Crystal & Symmetry & System & Method & Remark & Result \\
\hline
AgCuHgS$_4$Si & I$\bar{4}$ & Li substitutional on Hg & ML-r2SCAN with HSE06 band edges & further charges may be stable & (0/-) thermodynamic transition level above the valence band edge 0.06 eV \\
Bi$_{23.7}$Al$_{10.4}$Zn$_{7.5}$O$_{58.5}$ glass & - & - & ML-r2SCAN & a learned potential made the glass & static dielectric constant 19.6 \\
Ru (elemental ruthenium) & P6$_3$/mmc & dilute limit of Pd doping & ML-r2SCAN & - & solution enthalpy referenced to the pure solute element 0.72 eV \\
B9Sb3S4O12 & Pmn21 & - & ML-r2SCAN and r2SCAN+rVV10 & - & high-frequency dielectric constant ε$_∞$ 4.97 \\
MgHfNiZn intermetallic & F$\bar{4}$3m & - & ML-r2SCAN & - & plasma frequency 4.17 eV \\
ScNi on CdTe(001) & - & - & ML-r2SCAN & - & interfacial energy σ -0.16 J/m^2 \\
NiMnFe$_3$Ge (nickel manganese iron germanide) & P6$_3$mc & (20$\bar{2}$3)-oriented surface & ML-r2SCAN+rVV10 & - & surface energy γ 2.27 J/m^2 \\
Sb(0001) on Al2O3(100) (β-gallia structure) & - & - & ML-r2SCAN+rVV10 & this method failed a lab check & W$_{sep}$ 0.26 J/m^2 \\
Ga$_2$Rh$_2$Zn$_3$ intermetallic & C2/m & - & ML-r2SCAN & - & shear modulus G 50 GPa \\
CaMn$_2$N$_2$ (calcium manganese nitride) & P$\bar{3}$m1 & - & ML-r2SCAN, quasi-harmonic to first order & - & r²SCAN orientation-averaged coefficient of linear thermal expansion at room temperature 10.5 ppm/°C \\
Au(001) on a La-ended X1 oxyorthosilicate-structured La$_2$SiO$_5$(010) substrate & - & - & ML-r2SCAN+rVV10 & this method failed a lab check & W$_{sep}$ 0.77 J/m^2 \\
YPO4 & I41/amd & - & ML-HSE06 & - & estimated bandgap 7.95 eV \\